* tetragonal Ca3Mn [No. 123]: ML-r²SCAN energy of formation 0.10 eV per atom
* hexagonal Y6CrTe2 [No. 189]: ML-r²SCAN+rVV10 estimated band gap 0.00 eV
* triclinic LiAgS4O14 [No. 2]: ML-r²SCAN hole mass 9.9 m_e
* triclinic Hf7SiO16 [No. 1], interstitial nitrogen: an ML model of the study of a defect (r²SCAN, against HSE06's band edges) (remark: further charges may be stable) defect's formation energy in mid-gap, under the growth that favours it 4.41 eV
* cubic Mg3HgSe4 [No. 215], zinc at the magnesium position: ML-r²SCAN+rVV10 with HSE06 band edges (remark: further charges may be stable) transition level above valence band (0/-1) 2.88 eV
* orthorhombic Sr5GeSe3 [No. 63]: ML-r²SCAN+rVV10 energy of formation -1.74 eV per atom
* monoclinic C9H8MgN2O6 [No. 9]: ML-HSE estimated band gap 4.28 eV
* Zr3Ga2/AlSb(001) Schottky contact: ML-r²SCAN interface energy 0.32 J/m²
* TiGa3/6H-SiC(0001) Schottky contact: ML-r²SCAN with HSE06 band edges (remark: this method failed a lab check) electron barrier 0.97 eV
* monoclinic Cs3BePbF9 [No. 8], T/K = 300: ML-r²SCAN isotopically pure lattice thermal conductivity 0.48 W/(m K)
* a-In2O3 on GaAs: ML-r²SCAN with hybrid band edges (remark: a learned potential made the glass; this method failed a lab check) electron barrier -1.39 eV
* a-Y0.9Be0.1O1.45 on 4H-SiC: ML-r²SCAN with hybrid band edges (remark: a learned potential made the glass; this method failed a lab check) electron barrier 0.06 eV